Machine-learning estimates, not calculations

| compound | theory | remark | work of separation [J/m²] |
|---|---|---|---|
| Fm-3m CdF2(110) on R-3c LaAlO3(10-14) | ML-estimated r2SCAN+rVV10 | - | 1.8 |
| InSe(0001) (P6₃/mmc) with a trigonal AgScSe₂(0001) overlayer | ML-estimated r2SCAN+rVV10 | - | 0.6 |
| orthorhombic ZrGe(001) with a cubic TbZn(110) overlayer | ML-estimated r2SCAN+rVV10 | - | 2.3 |
| R-3m RbDyO2(0001) on Pm-3m CsCl(100) | ML-estimated r2SCAN+rVV10 | - | 0.3 |
| orthorhombic YSi(010) with a hexagonal CrSb(101̄0) overlayer | ML-estimated r2SCAN+rVV10 | - | 1.5 |
| tetragonal Hf₂Ge(101) with a hexagonal Re(101̄1) overlayer | ML-estimated r2SCAN+rVV10 | - | 5 |
| Cmcm TiSi2(021) on Fm-3m RbI(110) | ML-estimated r2SCAN+rVV10 | this method failed a lab check: work of separation | 0.4 |
| Amm2 KNbO3(100) on P4/nmm PrOCl(001) | ML-estimated r2SCAN+rVV10 | - | 0.3 |
| tetragonal ThOS(001) with a cubic ZrW₂(100) overlayer | ML-estimated r2SCAN+rVV10 | this method failed a lab check: work of separation | 2.3 |